Machine-learning estimates for materials that may not exist (not first-principles results).

We ran ML-r2SCAN+U on LiSrVF6 (lithium strontium vanadium fluoride) (C2) and found that its valence band DOS mass is 25.0 mₑ.

We ran ML-r2SCAN on BiRhO3 (bismuth rhodium oxide) (Pnma) and found that its valence band DOS mass is 3.34 mₑ.

When LuTeCl (Pmmn) is calculated with ML-r2SCAN+rVV10, the valence band DOS mass is 0.81 mₑ.

When Ca3Zn2Mo5O20 (Pmma) is calculated with ML-r2SCAN, the valence band DOS mass is 8.7 mₑ.

We ran ML-r2SCAN on Sr4MgTa10O30 (Imm2) and found that its valence band DOS mass is 4.5 mₑ.

When Ca3BiI3 (calcium bismuth iodide) (P63/mmc) is calculated with ML-r2SCAN+rVV10, the valence band DOS mass is 0.90 mₑ.

When BaReH9 (barium rhenium hydride) (P63/mmc) is calculated with ML-r2SCAN, the valence band DOS mass is 2.10 mₑ.

When Gd2Zn3Mo3Ru3O24 (P-1) is calculated with ML-r2SCAN, the valence band DOS mass is 11.9 mₑ.

We ran ML-r2SCAN+rVV10 on C10H12F6SeO2P (P-1) and found that its valence band DOS mass is 8.6 mₑ.

We ran ML-r2SCAN on MgWO4·H2O (C2/c) and found that its valence band DOS mass is 10.2 mₑ.

We ran ML-r2SCAN+rVV10 on Na2Pt(OH)6 (P-3) and found that its valence band DOS mass is 9.0 mₑ.

We ran ML-r2SCAN on Cs2ZnHf5N8 (cesium zinc hafnium nitride) (P2/m) and found that its valence band DOS mass is 1.92 mₑ.